Estimated by a model fitted to DFT

hafnon, HfSiO4, S on O's site next to a vacancy of O by ML-predicted HSE06 (remark: shallow levels aren't counted) → transition level above valence band (+2/0) 3.65 eV
zinc-blende SiGe (F-43m), one Pt atom in place of a host Ge atom as a nearest neighbour of B occupying one Ge site, an ordered alloy by estimated HSE06 (remark: shallow levels aren't counted) → (0/-1) level measured from the valence band maximum 0.32 eV
4H-SiC, first-neighbour pair formed by the N_i defect and the F_i defect by ML-HSE06 (remark: shallow levels aren't counted) → ε(+2/+1) referenced to the valence band edge 0.85 eV
monoclinic ZrO2 (P21/c), Ba_Zr-In_Zr complex by surrogate HSE06 (remark: shallow levels aren't counted) → (-1/-3) level measured from the valence band maximum 2.05 eV
monoclinic HfO2, Ti substituting for Hf paired with a W_Hf substitution by ML-predicted HSE06 (remark: shallow levels aren't counted) → transition level for +2/+1 relative to the VBM 2.9 eV
beta-Ga2O3 (C2/m), Be on Ga's site next to Sc on Ga's site by ML-HSE06 (remark: shallow levels aren't counted) → (0/-1) level measured from the valence band maximum 1.17 eV
Hf0.5Zr0.5O2 in hafnia's polar orthorhombic form, with Hf and Zr in alternate (001) planes, Lu on Hf's site next to Si on Hf's site by ML-predicted HSE06 (remark: shallow levels aren't counted) → 0/-1 thermodynamic level (from VBM) 1.11 eV
silicon, 1NN complex of the As-on-Si substitution with Nb occupying one Si site by estimated HSE06 (remark: shallow levels aren't counted) → (+2/+1) level measured from the valence band maximum 0.39 eV
α-quartz SiO2, Nb at a Si site paired with a Si atom at an interstitial site by ML-HSE06 (remark: shallow levels aren't counted) → +1/0 charge-state transition energy above the VBM 5.41 eV
crystalline InGaZnO4, with Ga and Zn ordered in rows, Mg_Zn-P_O pair by ML-estimated HSE06 (remark: shallow levels aren't counted) → +1/0 charge-state transition energy above the VBM 1.99 eV
w-AlN, one As atom in place of a host N atom paired with one Sn atom in place of a host Al atom at nearest-neighbour distance by ML-predicted HSE06 (remark: shallow levels aren't counted) → +2/+1 level relative to the VBM 0.59 eV
rutile TiO2, substitutional manganese on the titanium sublattice next to interstitial titanium by ML-estimated HSE06 (remark: shallow levels aren't counted) → ε(+4/+3) − E_V 1.24 eV
cubic BN, Hf substituting for B as a nearest neighbour of a single Na atom replacing B by estimated HSE06 (remark: shallow levels aren't counted) → ε(+1/0) − E_V 1.19 eV
α-Al2O3, Ni_Al substitutional defect paired with a single Cl atom replacing O at nearest-neighbour distance by ML-estimated HSE06 (remark: shallow levels aren't counted) → ε(0/-1) above the valence band maximum 6.04 eV
hexagonal GaN, nearest-neighbor pair of interstitial Ga and F substituting for N by surrogate HSE06 (remark: shallow levels aren't counted) → transition level for +3/+1 relative to the VBM 1.95 eV
hexagonal La2O3, Sn on La's site next to Ti on La's site by estimated HSE06 (remark: shallow levels aren't counted) → transition level above valence band (+2/0) 3.54 eV
wurtzite ZnO, nearest-neighbour pair of Fe occupying one Zn site and Sr at a site normally held by Zn by surrogate HSE06 (remark: shallow levels aren't counted) → transition level for +2/+1 relative to the VBM 0.09 eV
rock-salt MgO, extra, interstitial Li atom beside Hf on the Mg site by estimated HSE06 (remark: shallow levels aren't counted) → (+2/+1) level measured from the valence band maximum 5.14 eV